Estimated by a model fitted to DFT

We ran estimated hybrid DFT (HSE06) on Ta on Hf's site next to interstitial Fe in monoclinic HfO2 [P21/c] and found that its pair binding energy for EF at the CBM (energy released on pairing) is 0.23 eV.